Machine-learning estimates, not calculations

Q: What does ML-predicted hybrid DFT (HSE06) give for the (Mg_{Ge}–Na_{Ge}) defect complex in rutile germanium dioxide (P4₂/mnm, No. 136)?
A: The binding energy of the complex (EF at the VBM, energy cost of separating the pair) is 1.77 eV.

Q: What does estimated hybrid DFT (HSE06) give for the (Na_{Hf}–Ti_{Hf}) defect complex in m-hafnium oxide?
A: The binding energy of the complex (Na_{Hf}⁻¹ + Ti_{Hf}⁰ -> (Na_{Hf}–Ti_{Hf})⁻¹, energy cost of separating the pair) is 0.54 eV.

Task: estimate the ML-estimated hybrid DFT (HSE06) result for the (C_{N}–Niᵢ) defect complex in h-boron nitride (P6₃/mmc, No. 194).
Answer: binding energy of the complex (C_{N}⁻¹ + Niᵢ⁺¹ -> (C_{N}–Niᵢ)⁰, energy cost of separating the pair) 2.33 eV

Task: estimate the ML-hybrid DFT (HSE06) result for the (Ga_{Zr}–Sc_{Zr}) defect complex in zirconium silicate (ZrSiO₄) (I4₁/amd, No. 141).
Answer: binding energy of the complex (EF at midgap, energy cost of separating the pair) -0.26 eV

Q: What does surrogate hybrid DFT (HSE06) give for the (O_{C}–Coᵢ) defect complex in carbon (C) (Fd-3m, No. 227) (remark: shallow levels aren't counted)?
A: The (0/-1) level relative to the valence band maximum is 3.16 eV.

Task: estimate the ML-hybrid DFT (HSE06) result for interstitial aluminum diffusion in tetragonal zirconia (q = +3).
Answer: migration barrier 2.11 eV

Q: What does ML-hybrid DFT (HSE06) give for the (Fᵢ–Liᵢ) defect complex in diamond-cubic germanium (Fd-3m, No. 227)?
A: The binding energy of the complex (Fᵢ⁻¹ + Liᵢ⁺¹ -> (Fᵢ–Liᵢ)⁰, energy cost of separating the pair) is 0.55 eV.

Q: What does estimated hybrid DFT (HSE06) give for the (Se_{Si}–Si_{C}) defect complex in 4H-silicon carbide (P6₃mc, No. 186) (remark: shallow levels aren't counted)?
A: The (+1/0) level's depth below the conduction band minimum is 1.06 eV.

Q: What does ML-estimated hybrid DFT (HSE06) give for the (Cl_{O}–V_{Ti}) defect complex in anatase titanium dioxide (I4₁/amd, No. 141) (remark: shallow levels aren't counted)?
A: The (+5/+3) level relative to the valence band maximum is 1.24 eV.

Q: What does estimated DFT (r2SCAN) give for the rhenium–vacancy pair moving on the carbon sublattice in rock-salt titanium carbide?
A: The migration barrier is 4.52 eV.

Q: What does estimated DFT (r2SCAN) give for interstitial tungsten diffusion in orthorhombic disilicon dinitride oxide (q = 0)?
A: The migration barrier is 0.96 eV.

Q: What does ML-hybrid DFT (HSE06) give for the (Ag_{Si}–N_{Ge}) defect complex in zinc-blende Si₀.₅Ge₀.₅ (ordered alloy) (remark: shallow levels aren't counted)?
A: The (0/-1) level relative to the valence band maximum is 0.43 eV.

Q: What does surrogate hybrid DFT (HSE06) give for the (Ba_{Ga}–Nb_{Ga}) defect complex in β-gallium oxide (remark: shallow levels aren't counted)?
A: The (+2/+1) level relative to the valence band maximum is 0.63 eV.

Task: estimate the surrogate hybrid DFT (HSE06) result for the (Ag_{In}–Zr_{In}) defect complex in IGZO (InGaZnO₄) (P2/m, No. 10) (ordered alloy).
Answer: binding energy of the complex (Ag_{In}⁻¹ + Zr_{In}⁺¹ -> (Ag_{In}–Zr_{In})⁰, energy cost of separating the pair) 0.58 eV

Q: What does ML-predicted hybrid DFT (HSE06) give for the (V_{Te}–Cᵢ) defect complex in zinc-blende cadmium telluride?
A: The binding energy of the complex (neutral pair from neutral constituents, energy cost of separating the pair) is 1.24 eV.

Q: What does ML-DFT (r2SCAN) give for the scandium–vacancy pair moving on the molybdenum sublattice in bcc molybdenum?
A: The migration barrier is 1.51 eV.